Surrogate-model predictions

| compound | theory | remark | work of separation W$_{sep}$ [J/m2] |
|---|---|---|---|
| R$\bar{3}$m RbSmS$_2$(10$\bar{1}$4)/F$\bar{4}$3m NbFeSb(110) interface | ML-predicted r2SCAN+rVV10 | - | 1.17 |
| Pnma IrGe(011)/Cmc2$_1$ Zn$_2$PN$_3$(100) interface | ML-predicted r2SCAN+rVV10 | this method failed a lab check: work of separation | 1.64 |